A fitted model's guesses for known or invented materials

ML-r²SCAN, quasi-harmonic to first order predicts that Ca1 O4 Pr2 [Pnma, No. 62] has a mean linear thermal expansion coefficient at 300 K from r2SCAN of 13.3 10⁻⁶/K.